Estimated by a model fitted to DFT

bixbyite In2O3 (Ia-3), complex of substitutional O on the In site and a single S atom replacing O at nearest-neighbour separation by ML-HSE06 (remark: shallow levels aren't counted) => transition level above valence band (+3/+1) 1.81 eV
ZnS (F-43m), vanadium migration by the interstitial mechanism, zinc-blende, charge +2 by ML-predicted DFT-r2SCAN => migration barrier 1.27 eV